Estimated by a model fitted to DFT

| crystal | case | method | remark | transition level above valence band (-1/-2) [eV] |
|---|---|---|---|---|
| baddeleyite-type hafnium oxide | lithium at an interstitial site neighboring substitutional rhenium on the hafnium site | ML-estimated HSE06 | shallow levels aren't counted | 5.35 |